| compound | symmetry | theory | ρλ along the worst axis [×10⁻¹⁶ Ω m²] |
|---|---|---|---|
| tetragonal Sr₂Ni₇AlP₃ | I-4m2 | ML-r²SCAN | 108 |
| hexagonal BaPd₆Pt₄ | P-6m2 | ML-r²SCAN | 17.2 |
| LaMg5Zn2 | Immm | ML-r²SCAN | 18.2 |
| orthorhombic Au₄Ga₃Ge | Pmm2 | ML-r²SCAN | 17.1 |
| AgPd6Sn2 | P21/c | ML-r²SCAN | 18.1 |
| monoclinic Ir₅Ag | C2/m | ML-r²SCAN | 11.8 |
| V4Cu5SbAs2 | I-42m | ML-r2SCAN+rVV10 | 59 |
| hexagonal Sc₁₀Al₃Ca₃ | P-62m | ML-r²SCAN | 59 |